At the ML-r2SCAN+rVV10 level, BL ThPI (remark: this method failed a lab check) shows a work of separation of 0.230 J/m².

At the ML-r2SCAN+rVV10 level, the (10-3) surface of triclinic C₈H₂₂I₆N₂ [No. 2] shows an ionization energy of 5.45 eV.

At the ML-r2SCAN+rVV10 level, AgMg(110) on MoN(10−11) (δ-MoN structure) (remark: this method failed a lab check) shows a work of separation of 2.29 J/m².

At the ML-DFT-r2SCAN level, YSi on In2AsP(001) shows an interface energy of -0.56 J/m².

At the ML-r2SCAN+rVV10 level, O/Au site exchange in triclinic AuF₂O₆S₂ [No. 2] (charge: 0) shows an energy to exchange two nearby atoms of 3.25 eV.

According to ML-DFT-HSE06, tetragonal B₁₄Ca₉S₂₉Te [No. 123] has an electronic permittivity of 4.60.

According to ML-r2SCAN and PBEsol+U, orthorhombic AgBCd₂S₄ [No. 31] has a static dielectric constant of 10.1.

At the ML-DFT-r2SCAN level, the (10-10) surface of hexagonal Ga₂LaV₃ [No. 191] shows a work function of 2.92 eV.

According to ML-r2SCAN+rVV10 with HSE06 band edges, Pb(001) in contact with CdF₂(110) (fluorite structure) has an electron barrier of 0.54 eV.

According to ML-DFT-r2SCAN, the (111) surface of tetragonal BaCuS₄U [No. 129] has a surface energy of 0.51 J/m2.

According to ML-DFT-HSE06, the (111) surface of tetragonal In₅KSe₁₀Tl₄ [No. 140] (from the bulk band edges) has an ionization energy of 5.07 eV.

According to ML-DFT-r2SCAN, a dilute Ti solute in Ca [Im-3m] has a heat of solution from its element of 1.17 eV.